Machine-learning estimates, not calculations

Calculations on vacancy-mediated K diffusion on the C sublattice in 4H-SiC (space group P6_3mc) (singly negative) with ML-r²SCAN yield a migration barrier of 4.5 eV.